Estimated by a model fitted to DFT

crystalline InGaZnO4, with Ga and Zn ordered in rows, nearest-neighbor pair of Sn in place of one In atom and a Re_Ga substitution by ML-estimated HSE06 (remark: shallow levels aren't counted) -> location of ε(+5/+4) above the valence band edge 1.04 eV
monoclinic HfO2, I_O-Sr_Hf complex by surrogate HSE06 (remark: shallow levels aren't counted) -> thermodynamic +4/+3 level above the valence band 0.06 eV